formula; functional; remark; result
interface of InxAl1−xP (x = 0.8125) with GaAs1−xPx (x = 0.6875) grown on GaSb(110); ML-HSE06+SOC; this method failed a lab check; conduction-band offset (GaAs0.3125P0.6875 minus In0.8125Al0.1875P) -0.3 eV
interface of AlAs with In0.125Ga0.875As0.6875Sb0.3125 grown on GaAs(110); ML-HSE06+SOC; this method failed a lab check; conduction-band offset (In0.125Ga0.875As0.6875Sb0.3125 minus AlAs) -0.1 eV
interface of ZnSe with ZnSe1−xTex (x = 0.1875) grown on In0.5Ga0.5P(001); ML-HSE06+SOC; this method failed a lab check; conduction-band offset (ZnSe0.8125Te0.1875 minus ZnSe) 0.0 eV
interface of AlAs1−xSbx (x = 0.4375) with Hg0.1875Zn0.8125Se0.875Te0.125 grown on InP(001); ML-HSE06+SOC; this method failed a lab check; conduction-band offset (Hg0.1875Zn0.8125Se0.875Te0.125 minus AlAs0.5625Sb0.4375) -0.7 eV